ML estimates (not first-principles results).

crystal & symmetry & system & method & remark & result \\
\hline
HfSc3Ga7Pd2Pt5 & Pmn21 & - & ML-DFT (r2SCAN) & - & bulk elastic modulus 146 GPa \\
amorphous Si65B20Al15 oxide & - & - & ML-DFT (r2SCAN) & a learned potential made the glass & static dielectric constant ε$_{0}$ 4.03 \\
GaTlRb$_{2}$S$_{4}$ & I-42m, no. 121 & S diffusion via vacancies, ion charge: -2, path: the easiest & ML-r²SCAN+rVV10 on a learned potential's paths & - & activation energy for migration 0.74 eV \\
R-3m Ti8C5(0001) on Pnma MoO3(100) & - & - & ML-r²SCAN+rVV10 & this method failed a lab check & separation work 4.93 J/m² \\
fcc Ni & - & dilute Si solute & ML-DFT (r2SCAN) & - & ΔH$_{sol}$ (elemental solute reference) -1.53 eV \\
AlMo$_{2}$V$_{3}$ & Amm2, no. 38 & - & ML-DFT (r2SCAN) & - & estimated E$_{gap}$ 0.00 eV \\
AgNbO$_{3}$/LaScO$_{3}$ on BaSnO$_{3}$(001) & - & - & an ML model of a dielectric-dependent hybrid with spin–orbit coupling & this method failed a lab check & conduction band offset ΔE$_{c}$ (positive if lower in the first layer) 3.03 eV \\
Cs2RbAg3Sb2 & R-3m & - & ML-r²SCAN+rVV10, quasi-harmonic to first order & - & r2SCAN-calculated average linear thermal expansivity at room temperature 24.2 ppm/K \\
amorphous silicon yttrium oxynitride (Y/(Si+Y) = 0.39, N/(N+O) = 0.54) & - & - & ML-DFT (r2SCAN) & a learned potential made the glass & static dielectric constant ε$_{0}$ 12.9 \\
NiRbAsO$_{4}$ & R-3, no. 148 & (0001) face & ML-r²SCAN+U & - & VBM depth below vacuum 4.28 eV \\
AlRh$_{3}$Sc$_{3}$Ge$_{2}$ & P-62m, no. 189 & - & ML-DFT (r2SCAN) & - & bulk elastic modulus 146 GPa \\
amorphous Hf81Al13Sr6 oxynitride with 29% N & - & - & ML-DFT (r2SCAN) & a learned potential made the glass & static dielectric constant ε$_{0}$ 20.1 \\
tetragonal CoSiO₄ & I-4 & Sm incorporated on the Si sublattice & ML-hybrid DFT (HSE06) & further charges may be stable; 4f levels left out & charge-state transition level (1+/0) referenced to the VBM 0.78 eV \\
I solute in Ir at 750 K & - & - & ML-DFT (r2SCAN) & - & ΔG$_{seg}$ at grain boundaries -1.77 eV \\
P in Pt at 400 K & - & - & ML-DFT (r2SCAN) & - & ΔG$_{seg}$ at grain boundaries -1.49 eV \\
C$_{10}$H$_{12}$Br$_{4}$O & P2$_{1}$, no. 4 & H diffusion via vacancies, ion charge: 2, path: the easiest & ML-r²SCAN on a learned potential's paths & - & activation energy for migration 0.59 eV \\
Mg$_{2}$Si(111) on a PbS(100) substrate & - & - & ML-r²SCAN+rVV10 with HSE06 band edges & - & valence band offset ΔE$_{v}$ (positive if lower in the substrate) 0.60 eV \\
V$_{16}$Mg$_{3}$PbO$_{36}$ & I4, no. 79 & - & ML-r²SCAN+U & - & estimated E$_{gap}$ 1.39 eV \\
a-Si$_{0.65}$Sr$_{0.25}$La$_{0.07}$Sc$_{0.03}$O$_{1.7}$ & - & - & an ML model of a learned potential & - & mass density ρ$_{m}$ 3.22 g/cm^3 \\
CuSc$_{3}$S$_{2}$ & Immm, no. 71 & (001) face & ML-DFT (r2SCAN) & - & surface energy γ 0.89 J/m² \\
amorphous Ga13S41Se40Te6 & - & - & ML-r²SCAN+rVV10 & a learned potential made the glass & tensile modulus 16.4 GPa \\
PtNiSe$_{2}$Br$_{2}$ & P-3m1, no. 164 & (0001) face & ML-r²SCAN+rVV10 & - & VBM depth below vacuum 5.84 eV \\
Al & Fm-3m, no. 225 & dilute In solute & ML-DFT (r2SCAN) & - & ΔH$_{sol}$ (elemental solute reference) 0.82 eV \\
C$_{6}$H$_{18}$N$_{2}$O$_{6}$P$_{2}$ & P2$_{1}$/c, no. 14 & - & ML-r²SCAN+rVV10 & - & conduction-band effective mass 1.33 m_e \\
V$_{17}$Al$_{3}$O$_{4}$ & P312, no. 149 & (11-22) face & ML-r²SCAN+rVV10 & - & E$_{vac}$ − E$_{F}$ 3.99 eV \\
Sr$_{3}$Se$_{2}$Te & R-3c, no. 167 & at 300 K & ML-r²SCAN+rVV10 & - & phonon thermal conductivity of the isotopically pure crystal 6.1 W/mK \\
HgTeS$_{3}$ & R3c, no. 161 & temperature: 300 & ML-DFT (r2SCAN) & - & κ$_{L}$ (avg., isotopically pure, 300 K, r2SCAN-BTE) 0.55 W/mK \\
crystalline Sc on amorphous SiO2 & - & - & ML-DFT (r2SCAN) & a learned potential made the glass; this method failed a lab check & effective work function 3.30 eV \\
Al0.5Ga0.5As/AlP on GaAs(110) & - & - & ML-HSE06 with spin–orbit coupling & this method failed a lab check & conduction band offset ΔE$_{c}$ (positive if lower in the first layer) -0.56 eV \\
largely disordered Ta3Be on amorphous HfO2 & - & - & ML-DFT (r2SCAN) & a learned potential made the glass & W$_{sep}$ (unrelaxed) 3.70 J/m² \\
amorphous gallium lanthanum tantalum oxynitride (La/(Ga+La+Ta) = 0.26, Ta/(Ga+La+Ta) = 0.08, N/(N+O) = 0.37) & - & - & ML-hybrid DFT (HSE06) & a learned potential made the glass & estimated band gap (tail states included) 3.48 eV \\
TaNi$_{3}$C$_{4}$ & R-3m, no. 166 & - & ML-DFT (r2SCAN) & - & modulus of rigidity 110 GPa \\